Surrogate-model predictions

ZrN (100) (Fm$\bar{3}$m)/YSe (100) (Fm$\bar{3}$m) by ML-estimated r2SCAN+rVV10 → W$_{sep}$ 0.89 J m⁻²
Sr$_{2}$Ta$_{2}$O$_{7}$ (010) (Cmcm)/KCuO$_{2}$ (110) (Cmcm) by ML-estimated r2SCAN+rVV10 → W$_{sep}$ 0.66 J m⁻²
BaTiO$_{3}$ (100) (P4mm)/SiGe (110) (F$\bar{4}$3m) by ML-estimated r2SCAN+rVV10 → W$_{sep}$ 1.12 J m⁻²
Cr$_{5}$B$_{3}$ (101) (I4/mcm)/ScGe$_{2}$ (010) (Cmcm) by ML-estimated r2SCAN+rVV10 → W$_{sep}$ 4.37 J m⁻²
Sc (0001) on a zircon-structured ScPO$_{4}$ (100) substrate by ML-estimated r2SCAN+rVV10 (remark: this method failed a lab check: a work of adhesion's change between two substrates) → W$_{sep}$ 1.52 J m⁻²
Cu$_{2}$GeTe$_{3}$ (010) (Imm2)/Ag$_{2}$O$_{3}$ (010) (Fdd2) by ML-estimated r2SCAN+rVV10 (remark: this method failed a lab check: work of separation) → W$_{sep}$ 3.12 J m⁻²
MoS$_{2}$ (0001) (R3m)/Bi$_{2}$SiO$_{5}$ (110) (Cmc2$_{1}$) by ML-estimated r2SCAN+rVV10 → W$_{sep}$ 0.24 J m⁻²
Ti$_{2}$GaN (10$\bar{1}$1) (P6$_{3}$/mmc)/MgB$_{2}$ (10$\bar{1}$0) (P6/mmm) by ML-estimated r2SCAN+rVV10 → W$_{sep}$ 3.63 J m⁻²
Cu$_{2}$GeTe$_{3}$ (010) (Imm2)/Y$_{2}$BiO$_{2}$ (103) (I4/mmm) by ML-estimated r2SCAN+rVV10 → W$_{sep}$ 0.69 J m⁻²
TiS$_{3}$ (10$\bar{1}$) (P2$_{1}$/m)/SiC (110) (F$\bar{4}$3m) by ML-estimated r2SCAN+rVV10 → W$_{sep}$ 1.22 J m⁻²
Fm-3m Na2Te(111) on R-3m RbLaS2(0001) by ML-estimated r2SCAN+rVV10 → W$_{sep}$ 0.47 J m⁻²
Fe(110) on GaN(10−10) (wurtzite structure) by ML-estimated r2SCAN+rVV10 (remark: this method failed its lab check) → W$_{sep}$ 2.77 J m⁻²
Cmcm Hf3AlN(001) on Imm2 Cu2GeTe3(121) by ML-estimated r2SCAN+rVV10 → W$_{sep}$ 2.3 J m⁻²
CaSO$_{4}$ (001) (Cmcm)/Sb$_{2}$TeSe$_{2}$ (0001) (R3m) by ML-estimated r2SCAN+rVV10 → W$_{sep}$ 0.24 J m⁻²
Pm (0001) (P6$_{3}$/mmc)/CuAl$_{2}$ (110) (I4/mcm) by ML-estimated r2SCAN+rVV10 → W$_{sep}$ 2.71 J m⁻²
P63/mmc PtSn(10-10) on P63/m Nb3S4(11-20) by ML-estimated r2SCAN+rVV10 → W$_{sep}$ 0.78 J m⁻²
SiTe$_{2}$ (01$\bar{1}$1) (P$\bar{3}$m1)/Sc$_{3}$InN (110) (Pm$\bar{3}$m) by ML-estimated r2SCAN+rVV10 → W$_{sep}$ 2.15 J m⁻²
MgB$_{2}$ (10$\bar{1}$1) (P6/mmm)/Ti$_{5}$Al$_{2}$C$_{3}$ (0001) (R$\bar{3}$m) by ML-estimated r2SCAN+rVV10 → W$_{sep}$ 3.85 J m⁻²
K$_{2}$Se$_{3}$ (010) (Cmc2$_{1}$)/CdO (100) (Fm$\bar{3}$m) by ML-estimated r2SCAN+rVV10 → W$_{sep}$ 0.62 J m⁻²
Fm-3m Al(100) on Cmcm Pd3Te2(010) by ML-estimated r2SCAN+rVV10 → W$_{sep}$ 2.62 J m⁻²
PbTiO$_{3}$ (100) (P4mm)/Li$_{2}$Se (110) (Fm$\bar{3}$m) by ML-estimated r2SCAN+rVV10 → W$_{sep}$ 1.01 J m⁻²
CdS (11$\bar{2}$0) (P6$_{3}$mc)/La$_{2}$O$_{2}$S (0001) (P$\bar{3}$m1) by ML-estimated r2SCAN+rVV10 → W$_{sep}$ 0.48 J m⁻²
Li (110) (Im$\bar{3}$m)/MoO$_{2}$ (010) (P2$_{1}$/c) by ML-estimated r2SCAN+rVV10 → W$_{sep}$ 2.5 J m⁻²
Cmcm ZrSi2(010) on Fd-3m La2Sn2O7(100) by ML-estimated r2SCAN+rVV10 (remark: this method failed a lab check: work of separation) → W$_{sep}$ 2.75 J m⁻²